Estimates from a network trained on simulations for possibly hypothetical materials:

Calculations on hexagonal Ag2SrZn3 (space group P6/mmm) with ML-r2SCAN yield a plasma energy of 6.38 eV. With ML-r2SCAN, we obtain for tetragonal Be2GeN2O(112) surface (space group P-4m2) (from the bulk band edges) an ionization potential (IP) of 6.64 eV. With ML-r2SCAN+rVV10 with HSE06 band edges, we obtain for Cu(111)/Ca-ended CaZrO3(010) an electron injection barrier of 2.15 eV. Calculations on Ca(111) on Al2O3(100) (β-gallia structure) with ML-r2SCAN+rVV10 with HSE06 band edges yield an electron injection barrier of 1.23 eV. With ML-r2SCAN, we obtain for monoclinic Ag4Hf3N16Ti9(101) surface (space group Pm) a surface formation energy of 1.26 J/m². Calculations on cubic CoHfInPt (space group F-43m) with ML-r2SCAN yield a plasma energy of 2.80 eV. Calculations on the junction between SrxPb1−xHfO3 (x = 0.5) and BiInO3 on PrScO3(001) with an ML model of a dielectric-dependent hybrid + spin-orbit coupling (remark: this method failed a lab check) yield a VBO (Sr0.5Pb0.5HfO3 − BiInO3) of 0.01 eV. With an ML model of the study of adsorption in HSE06 (starting from r2SCAN+rVV10's structures), we obtain for tetragonal InNb4Zr2(110) surface (space group I4/mmm) a DFT-HSE06 adsorption energy of atomic oxygen of -2.80 eV.